Output of a DFT surrogate for real and hypothetical materials (not first-principles results)

1. Na2Cd3F8 in R-3m: ML-DFT (r2SCAN) (remark: without LO-TO splitting) highest optical phonon frequency at Γ 412 cm⁻¹
2. Ba6La2Ga4O15 in Cc: ML-DFT (r2SCAN) (remark: without LO-TO splitting) highest optical phonon frequency at Γ 719 cm⁻¹
3. FrMnO4 in Fdd2: ML-DFT (r2SCAN) (remark: without LO-TO splitting) highest optical phonon frequency at Γ 991 cm⁻¹
4. arsenolamprite (arsenic): ML-r2SCAN+rVV10 (remark: without LO-TO splitting) highest optical phonon frequency at Γ 284 cm⁻¹
5. Co4Nb2O9 in P-3c1: ML-r2SCAN+U (remark: without LO-TO splitting) highest optical phonon frequency at Γ 768 cm⁻¹
6. InAgHfS4 in Imma: ML-DFT (r2SCAN) (remark: without LO-TO splitting) highest optical phonon frequency at Γ 361 cm⁻¹
7. Mn4Pd4Cl3F21 in P2: ML-r2SCAN+U (remark: without LO-TO splitting) highest optical phonon frequency at Γ 568 cm⁻¹
8. CaMnP2 in P4/nmm: ML-DFT (r2SCAN) (remark: without LO-TO splitting) highest optical phonon frequency at Γ 355 cm⁻¹
9. K4SO in Fm-3m: ML-r2SCAN+rVV10 (remark: without LO-TO splitting) highest optical phonon frequency at Γ 267 cm⁻¹
10. Gd2W4O15 in P2_1/c: ML-r2SCAN+U+rVV10 (remark: without LO-TO splitting) highest optical phonon frequency at Γ 1014 cm⁻¹
11. Nb4In13N4 in P3: ML-DFT (r2SCAN) (remark: without LO-TO splitting) highest optical phonon frequency at Γ 661 cm⁻¹
12. CuAl3TeS4 in C2: ML-DFT (r2SCAN) (remark: without LO-TO splitting) highest optical phonon frequency at Γ 463 cm⁻¹
13. CaFe2Bi2 in I4/mmm: ML-DFT (r2SCAN) (remark: without LO-TO splitting) highest optical phonon frequency at Γ 216 cm⁻¹
14. SrMg2CrF9 in P2_1: ML-r2SCAN+U (remark: without LO-TO splitting) highest optical phonon frequency at Γ 622 cm⁻¹
15. BaPrInO4 in Pca21: ML-hybrid DFT (HSE06) (remark: without LO-TO splitting) highest optical phonon frequency at Γ 632 cm⁻¹
16. GeC2O4·2H2O in C2/c: ML-r2SCAN+U+rVV10 (remark: without LO-TO splitting) highest optical phonon frequency at Γ 3586 cm⁻¹
17. Na2BaCoO4 in Cmcm: ML-r2SCAN+U (remark: without LO-TO splitting) highest optical phonon frequency at Γ 726 cm⁻¹
18. Cu2RhF6 in Pnnm: ML-DFT (r2SCAN) (remark: without LO-TO splitting) highest optical phonon frequency at Γ 520 cm⁻¹
19. FeAl(PO4)2 in C2: ML-r2SCAN+U (remark: without LO-TO splitting) highest optical phonon frequency at Γ 1204 cm⁻¹
20. Co(AsF6)2 (cobalt(II) hexafluoroarsenate) in P-1: ML-r2SCAN+U+rVV10 (remark: without LO-TO splitting) highest optical phonon frequency at Γ 765 cm⁻¹
21. La2Al2GeS8 in Cmc2_1: ML-r2SCAN+rVV10 (remark: without LO-TO splitting) highest optical phonon frequency at Γ 501 cm⁻¹
22. Na3SrZn4F13 in Fm-3m: ML-DFT (r2SCAN) (remark: without LO-TO splitting) highest optical phonon frequency at Γ 508 cm⁻¹
23. Ca2MgI6 in P-31m: ML-r2SCAN+rVV10 (remark: without LO-TO splitting) highest optical phonon frequency at Γ 239 cm⁻¹
24. Y2In3N5 in P63/mmc: ML-DFT (r2SCAN) (remark: without LO-TO splitting) highest optical phonon frequency at Γ 664 cm⁻¹
25. BaZnGeO4 (barium zinc germanate) in P6_3: ML-DFT (r2SCAN) (remark: without LO-TO splitting) highest optical phonon frequency at Γ 819 cm⁻¹
26. NdTiNbO6 in Immm: ML-r2SCANh (remark: without LO-TO splitting) highest optical phonon frequency at Γ 839 cm⁻¹
27. Sc6PdP2S3 in C2/m: ML-DFT (r2SCAN) (remark: without LO-TO splitting) highest optical phonon frequency at Γ 350 cm⁻¹
28. Ba8BeCd3As8 in Pmmn: ML-hybrid DFT (HSE06) (remark: without LO-TO splitting) highest optical phonon frequency at Γ 463 cm⁻¹
29. Cd(VO)2(PO4)2 in P2: ML-r2SCAN+U (remark: without LO-TO splitting) highest optical phonon frequency at Γ 1146 cm⁻¹
30. Al2Ga3Re6Sb3As14 in C2: ML-DFT (r2SCAN) (remark: without LO-TO splitting) highest optical phonon frequency at Γ 355 cm⁻¹
31. Li8RuO6 in R-3: ML-DFT (r2SCAN) (remark: without LO-TO splitting) highest optical phonon frequency at Γ 680 cm⁻¹
32. Ti8Co2Bi in C2/m: ML-r2SCAN+rVV10 (remark: without LO-TO splitting) highest optical phonon frequency at Γ 316 cm⁻¹